Surrogate-model predictions

hexagonal BN, oxygen-for-nitrogen substitution next to a lanthanum-for-boron substitution by estimated HSE06 → binding energy E_b for La_B[0] + O_N[1+] -> (La_B–O_N)[1+] (energy released on pairing) 2.12 eV
beta-Ga2O3 in C2/m, Sb on Ga's site next to Ti on Ga's site by ML-HSE06 → binding energy E_b for Sb_Ga[0] + Ti_Ga[1+] -> (Sb_Ga–Ti_Ga)[1+] (energy released on pairing) 0.15 eV